Q: What does ML-r²SCAN give for Pd₈GeY₂ in C2/m, #12?
A: The mean interband ε2 from 800 to 2500 nm is 36.

Q: What does ML-r²SCAN give for Ca₂Pd₂GaAl in Ibam, #72?
A: The density is 5.1 g/cm³.

Task: estimate the ML-r²SCAN result for Cu2AuRbSe4 in I-42m.
Answer: elastic constant (C66) 15 GPa

Q: What does ML-r²SCAN give for Hf₃Mg₂Zn₆CuPt₈ in R3m, #160?
A: The interband ε2 (5 eV) is 9.

Task: estimate the ML-r2SCAN+rVV10 result for Sr₂MgSb₂ in Cmc2₁, #36 (temp. 300 K).
Answer: lattice thermal diffusivity 1.7 mm²/s

Task: estimate the ML-r²SCAN result for Sc₂Mg₅Zn in Amm2, #38.
Answer: rms Fermi velocity 4.3 ×10⁵ m/s

Q: What does ML-r2SCAN+SOC give for Cl19H13N in C2/c?
A: The valence spin splitting is 0.0 meV.

Task: estimate the ML-r2SCAN+rVV10 result for HgSe3 in Pc.
Answer: hydrostatic bulk modulus 17 GPa